ML estimates for materials that may not exist (not calculations)

Crystal; Space group; Case; Theory; Result
Al1 Ba5 Np1 S11 Sc1; P-1; at 300 K; ML-r2SCAN+rVV10; isotope-pure lattice thermal conductivity (LTC) 1.2 W/mK
scheelite-type NaNdMo2O8; -; -; ML-r2SCAN; isotropic average of the lattice thermal conductivity tensor at 300 K without isotopic disorder (phonon Boltzmann equation, r2SCAN meta-GGA) 2.5 W/mK
CoPdIrO6; P-31c; at 300 K; ML-r2SCAN+U; isotope-pure lattice thermal conductivity (LTC) 11 W/mK
PdAlCrO6; P42nm; at 300 K; ML-r2SCAN; isotope-pure lattice thermal conductivity (LTC) 25 W/mK
Ca1 O12 S1 Ta2 Ti2; P-1; at 300 K; ML-r2SCAN; isotope-pure lattice thermal conductivity (LTC) 2.4 W/mK
Mn2Nb2V2Zn2Cr2O19; P3m1; -; ML-r2SCAN; isotropic average of the lattice thermal conductivity tensor at 300 K without isotopic disorder (phonon Boltzmann equation, r2SCAN meta-GGA) 5 W/mK
Al2 Be1 Se4; I-42m; -; ML-r2SCAN; isotropic average of the lattice thermal conductivity tensor at 300 K without isotopic disorder (phonon Boltzmann equation, r2SCAN meta-GGA) 19 W/mK
Ca3 Li1 S3 Si1; I-43m; at 300 K; ML-r2SCAN; isotope-pure lattice thermal conductivity (LTC) 5 W/mK
GaAsO4; I-4; at 300 K; ML-r2SCAN; isotope-pure lattice thermal conductivity (LTC) 6 W/mK
Ga3 N4 Sc1; Pmn2_1; temperature: 300; ML-r2SCAN; isotropic average of the lattice thermal conductivity tensor at 300 K without isotopic disorder (phonon Boltzmann equation, r2SCAN meta-GGA) 64 W/mK
Ba2 Ce1 Li2 S5; C2/m; -; ML-r2SCAN+rVV10; isotropic average of the lattice thermal conductivity tensor at 300 K without isotopic disorder (phonon Boltzmann equation, r2SCAN meta-GGA) 2.8 W/mK
Dy1 Mg1 O1 P1; R-3m; at 300 K; ML-r2SCAN; isotope-pure lattice thermal conductivity (LTC) 8 W/mK
Ca2As2O7; P21; at 300 K; ML-r2SCAN; isotope-pure lattice thermal conductivity (LTC) 1.2 W/mK
ScTmO3; Pnma; at 300 K; ML-r2SCAN; isotope-pure lattice thermal conductivity (LTC) 3.1 W/mK
Ba2 Bi3 Pa1; Fddd; temperature: 300; ML-r2SCAN+rVV10; isotropic average of the lattice thermal conductivity tensor at 300 K without isotopic disorder (phonon Boltzmann equation, r2SCAN meta-GGA) 2.0 W/mK
Mg11 Mn8 S5 Te14; C2/c; at 300 K; ML-r2SCAN; isotope-pure lattice thermal conductivity (LTC) 1.6 W/mK